A fitted model's guesses for known or invented materials:

KSeXeIO2F4 (space group Fdd2) by ML-r2SCAN+rVV10 → mean electron effective mass 2.72 electron masses
ordered Sr0.5Ca0.5Fe2Se4 (space group Cm) by ML-r2SCAN → shear modulus 10.8 GPa
Pt3In2(1 0 1) slab (space group Pnma) by ML-r2SCAN → surface energy 1.20 J/m²
HfSn/3C-SiC(001) by ML-r2SCAN → interface energy 1.58 J/m²